formula & symmetry & case & functional & remark & (0/+) thermodynamic transition level above the valence band edge [eV] \\
\hline
Ba$_2$Bi$_2$O$_5$ & P2$_1$/c, no. 14 & substitutional lead impurity at the bismuth site & ML-r2SCAN with HSE06 band edges & further charges may be stable & 0.76 \\
ZnSnAsP & I2$_1$2$_1$2$_1$, no. 24 & substitutional iron impurity at the tin site & ML-HSE06 & further charges may be stable & 0.01 \\
Cd$_2$Sn$_2$SbAs$_3$ & C2, no. 5 & tin-on-cadmium antisite & ML-r2SCAN with HSE06 band edges & further charges may be stable & 0.29 \\
NaMg$_2$Sn$_2$AsP$_4$ & Cm, no. 8 & phosphorus vacancy defect & ML-HSE06 & further charges may be stable & 0.69 \\
Ba$_3$(BO$_3$)As & P6$_3$/mmc, no. 194 & substitutional lanthanum impurity at the barium site & ML-r2SCAN with HSE06 band edges & further charges may be stable & 2.21 \\
palladium(IV) fluoride & Fdd2, no. 43 & substitutional sulfur impurity at the fluorine site & ML-r2SCAN with HSE06 band edges & further charges may be stable & 1.37 \\
BiSbSe2S & C2/m & S on Sb's site & ML-DD-RSH-CAM & further charges may be stable & 0.48 \\
Au$_3$SnP$_7$ & P2$_1$/m, no. 11 & substitutional tellurium impurity at the phosphorus site & ML-DD-RSH-CAM & further charges may be stable & 0.41 \\
Ca4SN4 & P21/c & S on N's site & ML-r2SCAN with HSE06 band edges & further charges may be stable & 1.03 \\
Ca$_3$In$_2$O$_6$ & I4/mmm, no. 139 & native calcium interstitial & ML-r2SCAN with HSE06 band edges & further charges may be stable & 2.58 \\
Ca$_2$LaNbO$_6$ & Pc, no. 7 & substitutional iron impurity at the niobium site & ML-HSE06 & further charges may be stable & 0.61 \\
lithium gallium diselenide & I-42d, no. 122 & native gallium interstitial & ML-HSE06 & further charges may be stable & 2.80 \\
MgGa2Se4 & R-3m & Se vacancy & ML-r2SCAN+rVV10 with HSE06 band edges & further charges may be stable & 0.61 \\
W$_2$MoTe$_6$ & P-6m2, no. 187 & tellurium-on-molybdenum antisite & ML-HSE06 & further charges may be stable & 0.33 \\
lithium orthogermanate & Cmcm, no. 63 & native oxygen interstitial & ML-DD-RSH-CAM & further charges may be stable & 2.71 \\
Sc$_3$InO$_6$ & R3, no. 146 & indium-on-oxygen antisite & ML-r2SCAN with HSE06 band edges & further charges may be stable & 4.02 \\